Neither calculated nor measured, every value below is a machine-learned model's estimate of what the named method would find. Some random noise has been added.

Density functional theory with estimated r2SCAN puts the segregation energy (negative when the best interface site is more stable than a site inside the semiconductor) for substitutional carbon placed at the ScZn-on-Si(001) interface (remark: an idealized interface) at -1.42 eV.
For reference, the estimated r2SCAN interfacial segregation energy for zinc on the Si sublattice in the interfacial region of Pt/Si(110) (remark: an idealized interface) is -2.1 eV.
The estimated r2SCAN data give the interfacial segregation energy (energy at the preferred interface site, taking the semiconductor interior as zero) for a substitutional zinc atom at the interface that Si(110) forms with Cr3Si (remark: an idealized interface) as -2.1 eV.
The value we adopt for the estimated r2SCAN interfacial segregation energy of lithium at an interstitial site at the interface that Si(110) forms with VPt2 (relaxed from COD 1538092) (remark: an idealized interface) is -0.79 eV.
Next is silver at an interstitial site sitting between the TiGe2 film and the Ge(111) surface (remark: an idealized interface), where estimated r2SCAN puts the energy of segregation (dopant at the optimal interface site minus dopant in the semiconductor) at -1.4 eV.
Result for the As_Si substitutional defect sitting between the a-SiO1.22N0.52 film and the Si(001) surface (remark: an idealized interface; a learned potential made the glass), estimated r2SCAN level, segregation energy per dopant atom: -0.4 eV.
In this work, the segregation energy (best interface site versus semiconductor bulk, negative values favour pile-up) for an interstitial chlorine atom at the ZrSi2/Ge(001) interface (remark: an idealized interface) at the estimated r2SCAN level is about -2.76 eV.
We report the estimated r2SCAN segregation energy for carbon on a host lattice site at the Ge(111) face beneath a layer of Zr2Si (remark: an idealized interface) as about -1.7 eV.
For interstitial boron located at the Si(001)/Ti2In5 boundary (remark: an idealized interface), the estimated r2SCAN minimum segregation energy (interface minus semiconductor interior, at the most favourable site) is -3.93 eV.
Evaluating the solute segregation energy (energy with the dopant at its preferred interface site less that with it in the semiconductor) for a single iron interstitial at the plane of contact between TaNi2 and Ge(111) (remark: an idealized interface) with estimated r2SCAN gives -2.5 eV.
The estimated r2SCAN data give the energy of segregation (dopant at the optimal interface site minus dopant in the semiconductor) for one copper atom in an interstitial position at the interface of PtSi on Ge(111) (remark: an idealized interface) as -1.0 eV.
Q: What is the estimated r2SCAN interfacial segregation energy (energy at the preferred interface site, taking the semiconductor interior as zero) for aluminum substituting for Si sitting between the Y film and the Si(111) surface (remark: an idealized interface)? A: -1.2 eV.
In this work, the segregation energy (best interface site versus semiconductor bulk, negative values favour pile-up) for an interstitial palladium atom at the plane of contact between HfRh3 (relaxed from COD 1537856) and Si(110) (remark: an idealized interface) at the estimated r2SCAN level is -2.0 eV.
The predicted solute segregation energy (energy with the dopant at its preferred interface site less that with it in the semiconductor) for molybdenum at an interstitial site at the interface of Ge(001) with an overlayer of Gd3Si5 (remark: an idealized interface), using estimated r2SCAN, is about -3.5 eV.
If estimated r2SCAN is used for an extra ruthenium atom between lattice sites at the junction of ScSi and Si(111) (remark: an idealized interface), the resulting best-site segregation energy (interface minus semiconductor interior) is about -2.1 eV.
Note that the estimated r2SCAN segregation energy (negative when the best interface site is more stable than a site inside the semiconductor) for a single nitrogen interstitial at the interface that Ge(001) forms with Ca5Ge3 (remark: an idealized interface) is about -3.2 eV.
